Surrogate-model predictions

[estimated r2SCAN+rVV10] Pnma PtGe (001) grown on Im-3m Ra (100): work of separation = 1.8 J/m²
[estimated r2SCAN+rVV10] Fm-3m Co2MnGa (110) grown on Fm-3m Ir (110): work of separation = 5.3 J/m²
[estimated r2SCAN+rVV10] Fddd TiSi2 (001) grown on Pm-3m SmRh (100): work of separation = 4.2 J/m²
[estimated r2SCAN+rVV10] Pm-3m PrHg (100) grown on I41/amd TiO2 (112) (remark: this method failed a lab check: work of separation): work of separation = 2.5 J/m²